Estimated by a model fitted to DFT

[ML-estimated HSE06] wurtzite GaN, Ga_N-V_Ga pair (remark: shallow levels aren't counted): (+3/+1) level measured from the valence band maximum = 1.27 eV
[surrogate HSE06] C (Fd-3m), Mo atom occupying a C site next to O in place of one C atom (remark: shallow levels aren't counted): E(-1/-2) − E_VBM = 5.19 eV
[ML-estimated HSE06] zinc-blende GaAs (F-43m), Ta atom occupying a Ga site paired with substitutional Zn on the Ga sublattice (remark: shallow levels aren't counted): transition level above valence band (0/-1) = 1.22 eV
[ML-predicted HSE06] ZrSiO4 (I41/amd), vacancy of O next to interstitial Fe (remark: shallow levels aren't counted): thermodynamic charge transition level (0/-1) from the valence band = 5.41 eV